Machine-learning estimates, not calculations

| crystal | symmetry | case | functional | remark | transition level (-/3-) below E$_{c}$ [eV] |
|---|---|---|---|---|---|
| monoclinic HfO2 | P21/c | Be on Hf's site next to La on Hf's site | ML-HSE | shallow levels aren't counted | 3.61 |